{"formula": "monoclinic Cs₃LiCe₂Se₆", "sg": "#12", "xc": "ML-r2SCAN+rVV10", "bulk over shear modulus": 1.93}
{"formula": "rhombohedral Sr₄NiO₆", "sg": "#167", "xc": "ML-r2SCAN+U", "predicted least direct gap slope with log volume [eV]": -0.51}
{"formula": "Th3ScGa3CuRu", "sg": "Cmmm", "xc": "ML-r²SCAN", "lowest plasma frequency [eV]": 2.04}
{"formula": "MgBeMo2N4", "sg": "P3m1", "xc": "ML-r²SCAN", "largest shear thickness coupling k2 [%]": 1.6}